Machine-learning estimates, not calculations

Compound, Method, Remark, Work of separation [J/m²]
Os(0001) on top of Ta2N(11-2-1), ML-estimated r2SCAN+rVV10, -, 5.2
P63/mmc Zr2InN(0001) on F-43m InP(111)A, ML-estimated r2SCAN+rVV10, this method failed a lab check: work of separation, 3
WN(0001) on top of ScPt3(100), ML-estimated r2SCAN+rVV10, -, 5.4
HfSiS(001) on top of LaPt2(100), ML-estimated r2SCAN+rVV10, -, 1.4
R3m CsGeI3(11-20) on Fm-3m Na2Se(110), ML-estimated r2SCAN+rVV10, -, 0.4
Li(111) on top of SrO(100), ML-estimated r2SCAN+rVV10, this method failed a lab check: work of separation, 0.9
AgAlS2(110) on top of MgCl2(0001), ML-estimated r2SCAN+rVV10, -, 0.2
Hf2Si(101) on top of Pd7Se4(100), ML-estimated r2SCAN+rVV10, -, 3.9
IrF3(10-11) on top of rhombohedral Al2O3(01-12), ML-estimated r2SCAN+rVV10, -, 1.5
YZn(110) on top of Hf2Si(101), ML-estimated r2SCAN+rVV10, -, 2.7
Ba3SnO(110) on top of NdTe(100), ML-estimated r2SCAN+rVV10, -, 0.6
TiSb2(112) on top of NiSi2(111), ML-estimated r2SCAN+rVV10, -, 1.5
Cr3Si(100) on top of Si(100), ML-estimated r2SCAN+rVV10, this method failed a lab check: work of separation, 3.6
hexagonal C(0001) on top of AlSb(110), ML-estimated r2SCAN+rVV10, this method failed a lab check: work of separation, 0.2
Hf3Ge2(100) on top of ThN(100), ML-estimated r2SCAN+rVV10, -, 2.9
RuAl(110) coating on B-terminated NbB2(0001), ML-estimated r2SCAN+rVV10, "this method has passed no lab check, and failed one on pairs that react", 4.3
SiS2(010) on top of Si(100), ML-estimated r2SCAN+rVV10, -, 0.3
AuZn(110) on top of cubic LaAlO3(110), ML-estimated r2SCAN+rVV10, this method failed a lab check: work of separation, 1.2
YNi2(100) on top of Ni3C(11-23), ML-estimated r2SCAN+rVV10, -, 4
cubic C(100) on top of LiZnN(110), ML-estimated r2SCAN+rVV10, -, 2.5
VTc(111) on top of V2B3(010), ML-estimated r2SCAN+rVV10, -, 5.1
V2AlC(0001) on top of KErTe2(0001), ML-estimated r2SCAN+rVV10, this method failed a lab check: work of separation, 0.4
BaZrO3(100) on top of GaP(110), ML-estimated r2SCAN+rVV10, -, 0.7
SrGd2O4(001) on top of AgCd2GaS4(100), ML-estimated r2SCAN+rVV10, -, 0.7
Pt5Se4(001) on top of ThN(100), ML-estimated r2SCAN+rVV10, -, 2.3
Mo2N(001) on top of V5Si3(100), ML-estimated r2SCAN+rVV10, -, 4.1
P21/m ZrTe3(001) on Cmcm FeAl6(111), ML-estimated r2SCAN+rVV10, -, 0.8
cubic CuI(100) on top of BaSnO3(100), ML-estimated r2SCAN+rVV10, -, 0.8
Fm-3m LaSb(100) on P21/c Ba3P14(010), ML-estimated r2SCAN+rVV10, this method failed a lab check: work of separation, 0.6
Pd3Sn(100) on top of KSnAs(10-10), ML-estimated r2SCAN+rVV10, this method failed a lab check: work of separation, 1.9
Zr2Ni(101) on top of Cd(0001), ML-estimated r2SCAN+rVV10, -, 2.4
K2O(111) on top of La3TaO7(110), ML-estimated r2SCAN+rVV10, -, 1.4